Estimates from a network trained on simulations for possibly hypothetical materials (not calculations):

Task: estimate the ML-r2SCAN result for Nb3Ag on amorphous HfO2 (remark: a learned potential made the glass; this method failed a lab check).
Answer: WF_eff 3.76 eV

Task: estimate the ML-r2SCAN result for Al2O3 covered by crystalline SrRe, with 7 interfacial O atoms per nm² (remark: a learned potential made the glass; this method failed a lab check).
Answer: WF_eff 3.11 eV

Task: estimate the ML-r2SCAN result for Si3Mo on amorphous SiO2 (remark: a learned potential made the glass; this method failed a lab check).
Answer: WF_eff 4.29 eV

Q: What does ML-r2SCAN give for ZrO2 covered by W3Ir (remark: a learned potential made the glass; this method failed a lab check)?
A: The WF_eff is 4.16 eV.